crystal; symmetry; system; functional; remark; result
amorphous B0.8Ca0.2O1.4 on GaN; -; -; ML-r2SCAN with hybrid band edges; "a learned potential made the glass; this method failed a lab check"; electron barrier 3.82 eV
tetragonal lanthanum oxytelluride; I4/mmm; Te vacancy; ML-r2SCAN with HSE06 band edges; further charges may be stable; transition level above valence band (+1/0) 2.27 eV
rhombohedral ZnSrOTe; R3m; -; ML-r²SCAN; -; bulk modulus 52 GPa
tetragonal ScBaGe; I4/mmm; -; ML-r²SCAN; -; plasma frequency 1.31 eV